Estimates from a network trained on simulations (not calculations):

According to ML-r2SCAN meta-GGA, Y4ZrN5 (C2/m) has an average linear thermal expansion coefficient at 300 K of 7.7 ×10⁻⁶ K⁻¹.
At the ML-r2SCAN, quasi-harmonic to first order level, MnO$_6$PSc (No. 149) shows a r2SCAN-calculated average linear thermal expansivity at T = 300 K of 5.2 ×10⁻⁶ K⁻¹.
At the ML-r2SCAN, quasi-harmonic to first order level, Mg6Ni16Ge7 (Fm-3m) shows a r2SCAN-calculated average linear thermal expansivity at T = 300 K of 12.8 ×10⁻⁶ K⁻¹.
At the ML-r2SCAN, quasi-harmonic to first order level, Hf$_3$S$_2$TeZr$_4$ (No. 12) shows a r2SCAN-calculated average linear thermal expansivity at T = 300 K of 8.3 ×10⁻⁶ K⁻¹.
According to ML-r2SCAN, quasi-harmonic to first order, Ba$_5$Te$_4$ (No. 87) has a r2SCAN-calculated average linear thermal expansivity at T = 300 K of 16.7 ×10⁻⁶ K⁻¹.
According to ML-r2SCAN, quasi-harmonic to first order, Mg$_2$MoO$_5$ (No. 15) has a r2SCAN-calculated average linear thermal expansivity at T = 300 K of 10.4 ×10⁻⁶ K⁻¹.
At the ML-r2SCAN, quasi-harmonic to first order level, B$_3$Ge$_2$HfNi$_2$ (No. 26) shows a r2SCAN-calculated average linear thermal expansivity at T = 300 K of 9.1 ×10⁻⁶ K⁻¹.
At the ML-r2SCAN meta-GGA level, Ag$_3$Hf$_6$N$_4$ (No. 166) shows an average linear thermal expansion coefficient at 300 K of 8.8 ×10⁻⁶ K⁻¹.
According to ML-r2SCAN+U, Ag$_6$O$_7$Sc$_6$Te$_3$ (No. 14) has an average linear thermal expansion coefficient at 300 K of 13.4 ×10⁻⁶ K⁻¹.
At the ML-r2SCAN, quasi-harmonic to first order level, B$_4$Pd$_6$Sr (No. 191) shows a r2SCAN-calculated average linear thermal expansivity at T = 300 K of 10.8 ×10⁻⁶ K⁻¹.
According to ML-r2SCAN meta-GGA, PbZr4N3 (P63/mmc) has an average linear thermal expansion coefficient at 300 K of 8.3 ×10⁻⁶ K⁻¹.
At the ML-r2SCAN+U level, spinel Cr$_2$MnO$_4$ shows an average linear thermal expansion coefficient at 300 K of 4.8 ×10⁻⁶ K⁻¹.